Values estimated by a neural network for materials that may not exist.

Calculations on K12Zr3Ge5O22 (C2/m) with ML-r²SCAN+U+rVV10 yield a B0 of 70 GPa.
With ML-DFT-r2SCAN, we obtain for ScRh4B (P6/mmm) a B0 of 215 GPa.
With ML-DFT-r2SCAN, we obtain for Mn8InNi4GePt8 (P-3m1) a B0 of 171 GPa.
Calculations on Fe2NiPb (Cmcm) with ML-DFT-r2SCAN yield a B0 of 99 GPa.